* amorphous Ta57Si39Ti4 oxide: ML-r²SCAN (remark: a learned potential made the glass) per-atom formation energy -2.93 eV/atom
* a-Al0.48Si0.4La0.12O0.868N0.555: ML-r²SCAN (remark: a learned potential made the glass) per-atom formation energy -2.35 eV/atom
* a-(SiO2)0.868(Sc2O3)0.058(MgO)0.074: ML-r²SCAN (remark: a learned potential made the glass) per-atom formation energy -2.98 eV/atom
* a-Si0.72Sr0.16Ta0.12O1.093N0.538: ML-r²SCAN (remark: a learned potential made the glass) per-atom formation energy -2.30 eV/atom
* amorphous Si69Rh16W15 oxide: ML-r²SCAN (remark: a learned potential made the glass) per-atom formation energy -2.65 eV/atom
* amorphous Si83Sc17 oxide: ML-r²SCAN (remark: a learned potential made the glass) per-atom formation energy -3.02 eV/atom
* a-(SrO)0.67(SiO2)0.21(TiO2)0.12: ML-r²SCAN (remark: a learned potential made the glass) per-atom formation energy -3.18 eV/atom
* amorphous As24Ge20Ga7Te40S9: ML-r2SCAN+D3 (remark: a learned potential made the glass) per-atom formation energy -0.02 eV/atom
* a-Te0.69Ti0.31O1.357N0.429: ML-r²SCAN (remark: a learned potential made the glass) per-atom formation energy -1.53 eV/atom
* amorphous Si59Mg41 oxynitride with 39% N: ML-r²SCAN (remark: a learned potential made the glass) per-atom formation energy -2.15 eV/atom
* a-(MgO)0.698(Y2O3)0.163(SiO2)0.14: ML-r²SCAN (remark: a learned potential made the glass) per-atom formation energy -3.12 eV/atom
* a-Te75As25: ML-r2SCAN+D3 (remark: a learned potential made the glass) per-atom formation energy 0.12 eV/atom
* a-Si0.71Sr0.27Mg0.02O0.983N0.484: ML-r²SCAN (remark: a learned potential made the glass) per-atom formation energy -2.38 eV/atom
* a-Si0.76Al0.15Ti0.09O1.107N0.545: ML-r²SCAN (remark: a learned potential made the glass) per-atom formation energy -2.26 eV/atom
* amorphous Si8Se92: ML-r2SCAN+D3 (remark: a learned potential made the glass) per-atom formation energy -0.02 eV/atom
* amorphous Al68Si22Y10 oxide: ML-r²SCAN (remark: a learned potential made the glass) per-atom formation energy -3.15 eV/atom